Estimated by a model fitted to DFT

According to ML-predicted r²SCAN+rVV10, Fd-3m TiW(100) [bcc (100)] on Pnma TiSi(210) has an interfacial work of separation of 3.34 J m-2.
At the ML-predicted r²SCAN+rVV10 level, PbTe(100) [Fm-3m] on a CaO(100) [Fm-3m] substrate shows an interfacial work of separation of 0.42 J m-2.
According to ML-predicted r²SCAN+rVV10, Nb2GaC(0001) [P6_3/mmc] on a WB2(0001) [P6_3/mmc] substrate has an interfacial work of separation of 6.45 J m-2.
According to ML-predicted r²SCAN+rVV10, P63/mmc Zr(0001) on R-3m Bi2Se3(0001) (remark: this method failed a lab check: work of separation) has an interfacial work of separation of 2.54 J m-2.